Throughout this document, values are a machine-learned model's estimates of what the named functional would produce, not calculations or measurements. Some random noise has been added.

Here the interface segregation energy for a single C interstitial at an interface site in the Be/SiGe(001) stack (remark: an idealized interface) is given by surrogate r2SCAN as -2.2 eV.
In this work, the segregation energy (negative when the best interface site is more stable than a site inside the semiconductor) for substitutional P on the Si site at the interface of Si(110) with an overlayer of Nb (remark: an idealized interface) at the surrogate r2SCAN level is -1.3 eV.
Checked the surrogate r2SCAN best-site segregation energy (interface minus semiconductor interior) for Mg substituting for Si at the plane of contact between Ag and SiGe(001) (remark: an idealized interface) and got -1.5 eV.
Our surrogate r2SCAN estimate of the segregation energy (final minus initial energy as the dopant leaves the semiconductor interior for the best interface site) for a single Nb interstitial at the interface of Ti5Ge3 on Ge(001) (remark: an idealized interface) is about -3.5 eV.
With surrogate r2SCAN, the segregation energy (final minus initial energy as the dopant leaves the semiconductor interior for the best interface site) for interstitial N at the boundary between Si(001) and a film of GdSi2 (ThSi2 type) (remark: an idealized interface) is -2.78 eV.
